All values below are estimates from a machine-learned model of what the named method would give, not calculations or measurements. Some random noise has been added.

For the F_i defect at the junction of RuO2 and SiGe(110) (remark: an idealized interface), we find the ML-r2SCAN segregation energy per atom (most stable interface position minus a position inside the semiconductor) to be -1.6 eV.
For reference, the ML-r2SCAN relaxed work of separation for a layer of Tl(0001) on a substrate of BaWO4(001) (scheelite structure) with 9.5 atoms of Cl per square nanometre sandwiched between them (remark: not checked against measurements) is about 0.2 J/m².
This section concerns a single Cr interstitial at the interface that Ge(001) forms with amorphous Lu2O3 (remark: an idealized interface; a learned potential made the glass), whose energy of segregation (dopant at the optimal interface site minus dopant in the semiconductor) in ML-r2SCAN is -1.3 eV.
What does ML-HSE06 give for the neutral-state binding energy of the Pt interstitial immediately neighbouring the H-on-Ge substitution in Ge? 3.4 eV.
In ML-r2SCAN, the segregation energy (negative when the best interface site is more stable than a site inside the semiconductor) associated with an interstitial Na atom located at the Si(001)/amorphous Hf2La2O7 boundary (remark: an idealized interface; a learned potential made the glass) is -3.2 eV.
With the ML-HSE06 functional, the pairing energy (isolated neutral defects minus neutral pair, positive if bound) for substitutional Na on the Ga site directly beside a vacant N site in GaN (P63mc) works out to 4.8 eV.
ML-r2SCAN+rVV10 puts the work of separation (relaxed, with the impurity staying on whichever surface gives the lower energy) for the Ni(001)/baddeleyite-type HfO2(001) stack with 2/3 ML of Al between the layers (remark: this method failed a lab check: a work of adhesion's change between two substrates) at 2.26 J/m².
The predicted best-site segregation energy (interface minus semiconductor interior) for an extra H atom between lattice sites in the interfacial region of Hf3Si2/Si(111) (remark: an idealized interface), using ML-r2SCAN, is about -1.90 eV.
For a system consisting of an interstitial Ti atom adjacent to a single Ta interstitial in Si (remark: all defects neutral), the ML-HSE06 defect-defect binding energy is 0.68 eV.
The ML-HSE06 result for the neutral complex binding energy of a complex of an interstitial O atom and one O atom in an interstitial position at nearest-neighbour separation in rutile TiO2 is 0.0 eV.
With the ML-HSE06 functional, the neutral-pair binding energy (positive when the pair is more stable than its separate neutral parts) for an interstitial Mn atom immediately neighbouring substitutional Pt in germanium works out to about 1.6 eV.
With ML-HSE06, the neutral binding energy (referenced to the two isolated neutral defects, positive if pairing is favoured) for the Cr interstitial as a nearest neighbour of substitutional Ni on the Si site in orthorhombic Si2N2O is about 6.6 eV.
As for monolayer WSe2 with an added Sc atom on top of the layer sitting right next to a single S adatom, the pair binding strength (energy by which the neutral pair lies below its separate neutral constituents) with ML-HSE06 comes out at 3.8 eV.
Within the ML-HSE06 approximation, the total complex binding energy (summed formation energies of the neutral constituents minus that of the neutral cluster) for a monovacancy with one Sb and two Te substituted in its first shell in silicon takes the value 7.3 eV.
Modelling an interface holding 1.4e15 atoms/cm² of S between CuAu(101) and YOF(0001) (rhombohedral oxyfluoride structure) (remark: this method failed a lab check: a work of adhesion's change between two substrates) with ML-r2SCAN+rVV10, one finds that the work of separation after relaxation is about 0.3 J/m2.
What does ML-HSE06 give for the complex binding energy (sum of the two neutral formation energies minus that of the neutral pair) of a pair of adjacent defects in crystalline InGaZnO4, with Ga and Zn ordered in rows comprising Na substituting for Ga and Ta at a site normally held by In? 3.9 eV.
